Machine-learning estimates, not calculations

Task: estimate the ML-HSE06 result for a nearest-neighbor pair of interstitial Fe and Si substituting for In in crystalline InGaZnO4, with Ga and Zn ordered in rows.
Answer: binding energy evaluated at mid-gap -0.01 eV

Task: estimate the ML-HSE06 result for the Zn_Si-Mn_i pair in diamond cubic Si.
Answer: stabilization energy of the pair in Zn_Si(-1) + Mn_i(+2) → Zn_Si–Mn_i(+1) 2.03 eV

Q: What does estimated HSE06 give for an interstitial Ni atom adjacent to one Zr atom in place of a host Ga atom in β-Ga2O3?
A: The charge-conserving binding energy for Zr_Ga(+1) + Ni_i(+1) → Zr_Ga–Ni_i(+2) is -0.5 eV.

Task: estimate the surrogate HSE06 result for a single Ni atom replacing W immediately neighbouring Re on the W sublattice in 2H-WS2 in P63/mmc.
Answer: energy released by the reaction Ni_W(-1) + Re_W(+1) → Ni_W–Re_W(0) 0.52 eV